# Machine-learning estimates for real and hypothetical materials

monoclinic Zn(BH₄)₂ (C2/c) by ML-r2SCAN with spin–orbit coupling -> magnitude of the conduction-band spin splitting 0.0 meV
triclinic C₈H₁₄Cl₄CuN₄S₂ (P-1) by ML-r2SCAN with spin–orbit coupling -> magnitude of the conduction-band spin splitting 0.0 meV
orthorhombic Zn₃ClCoO₆ (Pmc2₁) by ML-r2SCAN with spin–orbit coupling -> magnitude of the conduction-band spin splitting 0.0 meV
Mg5Se3S2 (C2/m) by ML-r2SCAN with spin–orbit coupling -> magnitude of the conduction-band spin splitting 0.0 meV
hexagonal cesium zinc arsenide CsZnAs (P-6m2) by ML-r2SCAN with spin–orbit coupling -> magnitude of the conduction-band spin splitting 0.0 meV
Na5ScO4 (Pmmn) by ML-r2SCAN with spin–orbit coupling -> magnitude of the conduction-band spin splitting 0.0 meV
tetragonal radium copper sodium oxide Ra₂CuNaO₄ (P4/mmm) by ML-r2SCAN with spin–orbit coupling -> magnitude of the conduction-band spin splitting 0.0 meV
Sn10H8Cl2Cu2N2 (P2) by ML-r2SCAN with spin–orbit coupling -> magnitude of the conduction-band spin splitting 13.4 meV